ML-r²SCAN+rVV10 predicts that RbBiTe$_{2}$ (P-1) has a shear modulus of elasticity of 10.2 GPa.
ML-r2SCAN gives TlLa4AsTiNb4O20 (P21) a shear modulus of elasticity of 46.6 GPa.
ML-r²SCAN+rVV10 gives Mn2PdBi2 (Cm) a shear modulus of elasticity of 20.4 GPa.
ML-r2SCAN predicts that Pt$_{9}$Ag$_{17}$Sb (R3m) has a shear modulus of elasticity of 42.1 GPa.
ML-r2SCAN predicts that HfTi$_{3}$Fe$_{4}$P$_{4}$ (I-42m) has a shear modulus of elasticity of 111 GPa.
ML-r2SCAN predicts that K$_{4}$SnSe$_{4}$ (P-42$_{1}$m) has a shear modulus of elasticity of 8.3 GPa.
ML-r2SCAN predicts that Cd3Ru2Ni13 (R-3m) has a shear modulus of elasticity of 76 GPa.
ML-r2SCAN predicts that TaWRh6 (P4/mmm) has a shear modulus of elasticity of 175 GPa.
ML-r2SCAN predicts that Cu13Ge2 (C2/m) has a shear modulus of elasticity of 46.8 GPa.
ML-r2SCAN predicts that Ca$_{2}$La$_{7}$Zn$_{6}$Au (P-3) has a shear modulus of elasticity of 18.5 GPa.
ML-r2SCAN predicts that TlIn$_{2}$AsS$_{2}$ (P-3m1) has a shear modulus of elasticity of 22.0 GPa.
ML-r2SCAN gives Ba$_{3}$Mg$_{3}$Ga$_{4}$Sn$_{8}$ (P6/mmm) a shear modulus of elasticity of 15.6 GPa.
ML-r2SCAN gives AlLaNi$_{4}$In$_{2}$ (Pmm2) a shear modulus of elasticity of 39.6 GPa.
ML-r2SCAN gives Hf$_{2}$TiN$_{3}$ (P6$_{3}$/mmc) a shear modulus of elasticity of 169 GPa.
ML-r²SCAN+rVV10 gives C$_{34}$Au$_{28}$CaN$_{2}$O$_{8}$As$_{2}$ (C2) a shear modulus of elasticity of 21.4 GPa.
ML-r2SCAN gives Ca$_{3}$MgSnS$_{5}$ (R3m) a shear modulus of elasticity of 39.1 GPa.